Estimates, from a fitted model

# ML-estimated lattice thermal conductivity [W/m·K]; ML-estimated polycrystalline bulk modulus [GPa]; ML-estimated formation enthalpy per atom [eV per atom]; ML-estimated highest optical phonon frequency [cm-1]
SnNbCr, 5.0, 135, -0.10, 268
Os0.89Ru4Sb10.818Mg1.202, 2.0, 111, -0.24, 283
RuO3, 14, 87, -0.81, 807
SSnTe, 1.7, 28.5, -0.34, 304
InCa3Sb3, 1.1, 39.2, -0.91, 219
Ti6TlS8, 3.4, 77, -1.48, 397
TaCuSn, 3.4, 128, -0.05, 239
Ni6Ge0.89Pd2.11 (P-62m, #189), 4.4, 189, -0.17, 280
RuSr2N2O9, 1.4, 51, -1.49, 1428
Ca4.7Ni9.3P7, 5.2, 115, -0.90, 391
Bi2PrLi, 1.8, 49.3, -0.85, 241
SrMg2Bi2, 4.0, 36.5, -0.68, 223
OsGe3, 4.2, 151, -0.10, 281
CuIn0.68Al0.32Te2, 3.8, 46.2, -0.38, 302
HoCu0.6Ag0.4As2, 2.7, 90, -0.84, 215
ScSiTe3, 2.2, 30.1, -0.80, 506
BiTeRh, 4.8, 111, -0.43, 196
CsCu2Te2, 1.0, 30.1, -0.53, 182
FeNaSb6, 1.2, 46.9, -0.12, 219
K3PrAs2S8, 0.72, 18.9, -1.06, 460
SrCu4Sb12, 1.2, 62, -0.16, 183
PtCoNb, 9, 252, -0.42, 258
Ca3.04La0.96Bi3, 1.4, 41.8, -1.07, 193
Mg3Sb1.35P0.15Bi0.49Te0.01, 0.79, 43.1, -0.48, 279
GeSbS3, 1.6, 23.5, -0.35, 403
CoP0.79Ge0.21, 7.9, 192, -0.48, 442